# Learned estimates of DFT results

[ML-r²SCAN+rVV10] Be3CdS4 [Pmn21, No. 31] (remark: without LO-TO splitting): highest Γ-point phonon frequency = 625 cm^-1
[ML-DFT-r2SCAN] amorphous SiO2/HfO2 with an oxide layer of 75% Ba and 25% Ga (remark: a learned potential made the glass; this method failed a lab check; the HfO2 is largely crystalline): ΔVth = -1.06 V
[ML-DFT-r2SCAN] selenium(VI) oxide [P212121, No. 19]: bulk modulus B = 23 GPa
[ML-r²SCAN with HSE06 band edges] ScNiGa2–ZnTe (110) interface (remark: this method failed a lab check): electron injection barrier = 0.9 eV
[ML-r²SCAN+rVV10 on a learned potential's paths] Zn4TeSe3 [P-43m], Zn migration by the vacancy mechanism, charge: 2, path: the easiest: Em = 1.1 eV
[ML-r²SCAN+rVV10] single-layer SnS on a TiTe2 electrode: unrelaxed interfacial cleavage energy = 0.3 J m-2
[ML-DFT-r2SCAN] Ba2MgNiSe4O16 [R-3], (10-11) surface: IP = 6.9 eV
[ML-DFT-r2SCAN] amorphous Al48Y23Ta16Si13 oxide (remark: a learned potential made the glass): estimated gap with tail states = 4.1 eV
[ML-HSE06+SOC] Si1−xSnx (x = 0.125)/Si0.78125Ge0.125Sn0.09375 on a (110) Si0.75Ge0.25 substrate (remark: this method failed a lab check): CBO (second layer − the first layer) = 0.0 eV
[ML-DFT-r2SCAN] Sc3V2PtGe3 [Amm2, No. 38]: estimated VBM–CBM gap = 0.0 eV
[ML-DD-r²SCANH] Ca2SiCN4 [I-42m, No. 121]: estimated VBM–CBM gap = 4.8 eV
[ML-DFT-r2SCAN] SnGe4Si2 [P-1, No. 2]: shear modulus of elasticity = 52 GPa